Learned estimates of DFT results for known or invented materials (not simulated directly)

Task: estimate the ML-r2SCAN+rVV10 result for Bi/Ca site exchange in CaBi₆S₄ in P-3m1, no. 164 (charge: 0).
Answer: formation energy of a close antisite pair 0.69 eV

Task: estimate the ML-DFT-r2SCAN result for S/Sc site exchange in Li₅ScS₄ in Pmmn, no. 59 (charge: 0).
Answer: formation energy of a close antisite pair 5.54 eV